Rb2Tl2SnBr6 (space group C2/m, no. 12) by ML-hybrid DFT (HSE06) -> estimated band gap 3.2 eV